β-Ga₂O₃/β-Al₁.₂₅Ga₀.₇₅O₃ heterojunction, (001) orientation, at the in-plane lattice constant of β-In₀.₂₅Ga₁.₇₅O₃
functional: an ML model of a dielectric-dependent hybrid + SOC
remark: this method failed a lab check
hole barrier from the first layer into the second: 0.20 eV

(111) tetragonal Ru₆AlGe surface (space group P4/mmm)
functional: ML-DFT-r2SCAN
surface energy: 2.26 J/m2

tetragonal Ca₄MgAg₅ (space group P4/mmm)
functional: ML-DFT-r2SCAN
bulk modulus: 43.6 GPa

GaP (001)/Ti₃Pt interface
functional: ML-r²SCAN with HSE06 band edges
remark: this method failed a lab check
electron barrier: 1.04 eV

a-SiLiWOx (Si:Li:W = 46:41:13)
functional: ML-r²SCAN+rVV10
remark: a learned potential made the glass
Young's modulus: 60 GPa

a-HfAlBSiOx (Hf:Al:B:Si = 47:35:9:9)
functional: ML-DFT-r2SCAN
remark: a learned potential made the glass
static dielectric constant: 12.4

a-Si–As–Te–Se (13 at.% Si, 7 at.% As, 59 at.% Te and 21 at.% Se)
functional: an ML model of a learned potential
density: 4.79 g/cm³

VAu2 on GaN(0001)
functional: ML-DFT-r2SCAN
interface energy: 1.23 J/m²

interface between crystalline TaTiC₂ and a-Al₂O₃
functional: ML-DFT-r2SCAN
remark: a learned potential made the glass
unrelaxed work of separation: 1.22 J/m²

triclinic CaSiP₂ (space group P1̄), calculated at 300 K
functional: ML-DFT-r2SCAN
isotopically pure lattice thermal conductivity: 2.34 W/(m K)

amorphous Si92O8 at 2.041 g/cm³
functional: ML-r²SCAN+rVV10
remark: a learned potential made the glass
formation energy: -0.02 eV/atom

ZnAs2 (space group I4122), temperature: 300
functional: ML-DFT-r2SCAN
mean lattice thermal conductivity with one isotope of each element at 300 K by the Boltzmann equation in r2SCAN: 4.7 W/(m K)

Mo with Tl in solid solution (800 K)
functional: ML-DFT-r2SCAN
free energy of segregation to grain boundaries: -1.33 eV

film of K₂S (110) [Fm3̄m] on PbS (100) [Fm3̄m]
functional: ML-r²SCAN+rVV10 with HSE06 band edges
valence offset (film less substrate): -1.49 eV

tetragonal Sc₈ThN₉ (space group I4/mmm)
functional: ML-DFT-PBEsol
bulk modulus: 202 GPa

Ta₂C (0001) [P3̄m1]/InSb (100) [F4̄3m] interface
functional: ML-r²SCAN+rVV10 with HSE06 band edges
remark: this method failed a lab check
electron barrier: -0.03 eV